Estimates, from a fitted model

# ML-estimated Debye temperature [K]; ML-estimated thermal conductivity [W/(cm K)]; ML-estimated coefficient of thermal expansion [10⁻⁶ K⁻¹]
Ca₆PrGaC₃O₁₅, 453 0.0167 11.3
SeTaTe, 169 0.053 11.3
PCl₅, 160 0.0123 33.6
Ba₂V₃Se₅O₁₈ [#62], 307 0.0132 16.7
Ba₃Lu₃Si₉H₇C₈, 378 0.064 11.6
BaCaSe₂O₆ [#14], 299 0.0150 18.8
PbY0.04Se0.96, 168 0.0151 19.5
BiLaRh, 199 0.0333 13.3
In0.991Be0.009As [F-43m], 243 0.161 5.0
TaSe₁.₆₃Te₀.₃₇ [#164], 178 0.062 11.4
Ca2P3H14C3N2O12, 394 0.0107 22.3
CsInAs0.8S1.2, 158 0.0084 21.7
B₃W₃C, 561 0.285 5.4
Yb4MgCo [F-43m], 160 0.0108 19.3
Nd₂H₆Pt, 329 0.063 15.5
Sc0.946Al2V6Fe3.934, 491 0.118 10.4
ScClRh, 279 0.0467 14.6
BNbTe₅ [#11], 172 0.058 17.8
TiSiPt₂, 248 0.068 11.6
La2ScRuO6, 427 0.0303 8.9
EuPtAl, 206 0.102 12.1
PtAgAs₂, 201 0.055 10.3
As₄N₆O, 322 0.072 11.9
Pr2Pd2C, 213 0.089 11.0